Surrogate-model predictions

formula & theory & remark & work of separation per unit area [J/m2] \\
\hline
PtAl(100)/SrTiO3(100) stack & estimated r²SCAN+rVV10 & this method failed a lab check: work of separation & 1.3 \\
P63/mmc CrSb(10-10) on P63/mmc Sr(10-10) & estimated r²SCAN+rVV10 & - & 1.6 \\
OsAs2(010)/monoclinic Al2O3(100) stack & estimated r²SCAN+rVV10 & - & 0.5 \\
LaCuO3(11-20)/V6Si5(011) stack & estimated r²SCAN+rVV10 & - & 3.6 \\
HfMo2(110)/NaTmS2(10-14) stack & estimated r²SCAN+rVV10 & this method failed a lab check: work of separation & 2 \\
CuMnAs(100)/NiB(110) stack & estimated r²SCAN+rVV10 & - & 2.8 \\
Pa-3 PdAs2(110) on P4/mmm Ba2Nb5O9(001) & estimated r²SCAN+rVV10 & - & 1.2 \\
Sb2Te(0001)/Tc(10-10) stack & estimated r²SCAN+rVV10 & - & 2.3 \\
NbTe2(20-1)/Mo2GaC(0001) stack & estimated r²SCAN+rVV10 & - & 2.2 \\
ScRh3(110)/VH2(111) stack & estimated r²SCAN+rVV10 & - & 3.3 \\
P6422 TaSi2(10-11) on P213 RuSi(100) & estimated r²SCAN+rVV10 & this method failed a lab check: work of separation & 3.5 \\
Bi2Te2S(0001)/Cr2O3(0001) stack & estimated r²SCAN+rVV10 & - & 0.5 \\